The ML-estimated electrical resistivity of the hafnium telluride Hf3Te4 [C2/m, No. 12] is usually quoted as 189 μΩ cm.